Output of a DFT surrogate for known or invented materials (not calculations):

Task: estimate the ML-DFT (r2SCAN) result for the BiCV₂ (101̄0) surface (space group P6₃/mmc).
Answer: vacuum work function 4.03 eV

Q: What does ML-DFT (r2SCAN) give for the AuCa₂In₅ (010) surface (space group Cmcm)?
A: The vacuum work function is 3.72 eV.

Task: estimate the ML-DFT (r2SCAN) result for the (0001) surface of Zr5AlSc3 (space group P63/mcm).
Answer: vacuum work function 3.53 eV

Q: What does ML-DFT (r2SCAN) give for the Ga₂SrTi₄ (130) surface (space group Cmmm)?
A: The vacuum work function is 3.50 eV.

Q: What does ML-DFT (PBEsol) give for the NdScSi (001) surface (space group I4/mmm)?
A: The vacuum work function is 2.51 eV.

Task: estimate the ML-DFT (r2SCAN) result for the AlBi₅Mg₄ (112̄1) surface (space group P6̄2m).
Answer: vacuum work function 4.14 eV

Q: What does ML-DFT (r2SCAN) give for the SbSc₂Se (101̄3) surface (space group P6₃/mmc)?
A: The vacuum work function is 3.45 eV.

Q: What does ML-DFT (r2SCAN) give for the (010) surface of Ca2Rh2Ga3Mg (space group Cm)?
A: The vacuum work function is 3.64 eV.

Task: estimate the ML-DFT (r2SCAN) result for the Ga₃In₂Mg₃Mn₂Zn₂ (101̄1) surface (space group P6̄m2).
Answer: vacuum work function 4.02 eV

Task: estimate the ML-r2SCAN+rVV10 result for the As₃Ca₁₂In₄Te₈Th₃ (310) surface (space group I4/m).
Answer: vacuum work function 3.21 eV

Task: estimate the ML-DFT (r2SCAN) result for the (100) surface of DyLuCoAu (space group F-43m).
Answer: vacuum work function 3.82 eV

Q: What does ML-DFT (r2SCAN) give for the GeLaZn₂ (110) surface (space group P4/mmm)?
A: The vacuum work function is 3.38 eV.